Learned estimates of DFT results for possibly hypothetical materials.

| Crystal | Symmetry | Functional | Result |
|---|---|---|---|
| TlCl2 | P21/c | ML-HSE06, on the structure from r2SCAN+rVV10 | electronic permittivity in HSE06 3.82 |
| Nd8O13RuSbSe3 | Cm | ML-DFT-r2SCAN | electronic permittivity 5.38 |
| Ba3O5SSc2 | P4/mmm | ML-DFT-r2SCAN | electronic permittivity 4.41 |
| Li16SnGe3 | P213 | ML-DFT-HSE06 | electronic permittivity 12.4 |
| InN4PZn2 | Pmn21 | ML-DFT-r2SCAN | electronic permittivity by r2SCAN 5.45 |
| BCuO2 | I-42d | ML-DFT-r2SCAN | electronic permittivity by r2SCAN 4.44 |
| La2O5Si | Pmma | ML-DFT-HSE06 | electronic permittivity 3.48 |
| Ac2NaS6U | P-1 | ML-DFT-r2SCAN | electronic permittivity 5.79 |
| SrTiO3 | Pm-3m | ML-PBE0 | electronic permittivity 5.12 |
| B2MnO5Sr | P21/c | ML-r2SCAN+U and HSE06 | electronic permittivity 2.92 |
| CaLi2S4Th | P2/m | ML-DFT-r2SCAN | electronic permittivity 5.12 |
| Ca2CuF6 | Cmce | ML-DFT-HSE06 | electronic permittivity 2.20 |